Machine-learning estimates, not calculations

When a defect pair of a Sn substitutional on Al and interstitial vanadium in alpha-aluminum(III) oxide (R-3c, no. 167) is calculated with estimated HSE06 (remark: shallow levels aren't counted), the (0/-) defect level above the top of the valence band is 6.65 eV. We ran surrogate HSE06 on one F atom in an interstitial position as a nearest neighbour of As at a site normally held by In in cubic InP (F-43m) and found that its reaction energy gain for As_In(+2) + F_i(-1) → As_In–F_i(+1) is 0.92 eV. We ran ML-predicted HSE06 on C replacing a Ge atom paired with Sb at a Ge site in Ge-I and found that its defect-pair binding energy for C_Ge(0) + Sb_Ge(+1) + 2 e⁻ → C_Ge–Sb_Ge(-1) is 0.13 eV. We ran surrogate HSE06 on Ga on W's site next to In on W's site in 2H-WSe2 (P63/mmc) and found that its energy gain upon Ga_W(-1) + In_W(-2) → Ga_W–In_W(-3) is -0.61 eV.